Surrogate-model predictions

{"compound": "monoclinic ZrO2", "space_group": "P21/c", "system": "complex of O at an interstitial site and N occupying one O site at nearest-neighbour separation", "method": "ML-HSE06", "binding energy (positive if they attract) (N_O(+4) + O_i(+1) → N_O–O_i(+5)) [eV]": 1.87}
{"compound": "zinc-blende SiGe", "space_group": "F-43m", "system": "As on Si's site next to Be on Si's site, an ordered alloy", "method": "ML-estimated HSE06", "binding energy (positive if they attract) (Fermi level at the valence band's top) [eV]": 0.58}
{"compound": "argutite (GeO2)", "system": "nearest-neighbour configuration of the Be-on-Ge substitution and interstitial Cu", "method": "surrogate HSE06", "reaction energy gain for Be_Ge(-2) + Cu_i(+2) → Be_Ge–Cu_i(0) [eV]": 2.87}
{"compound": "bixbyite In2O3", "space_group": "Ia-3", "system": "Cd_In-Zn_In complex", "method": "surrogate HSE06", "binding energy (attraction positive) for Cd_In(0) + Zn_In(0) → Cd_In–Zn_In(0) [eV]": 0.97}
{"compound": "β-Ga2O3", "space_group": "C2/m", "system": "C on Ga's site next to interstitial Ga", "method": "surrogate HSE06", "binding energy of the 0 complex [eV]": 3.3}
{"compound": "hexagonal La2O3", "space_group": "P-3m1", "system": "complex of Cu replacing a La atom and Hf substituting for La", "method": "ML-estimated HSE06", "binding energy, neutral complex from neutral partners [eV]": 3.93}
{"compound": "silicon", "system": "Al_Si substitution paired with Zn replacing a Si atom", "method": "surrogate HSE06", "charge-neutral pair binding energy [eV]": 1.17}
{"compound": "wurtzite GaN", "system": "empty Ga lattice site directly beside substitutional La on the Ga site", "method": "ML-HSE06", "reaction energy gain for La_Ga(0) + v_Ga(0) → La_Ga–v_Ga(0) [eV]": 1.31}